Machine-learning estimates, not calculations

Calculations on Li on the Hf site paired with a Sn_Hf substitution in ferroelectric orthorhombic HfO2 with ML-predicted HSE06 yield a binding energy (positive if they attract) (Fermi level at the host's own trapped hole's level) of 0.37 eV.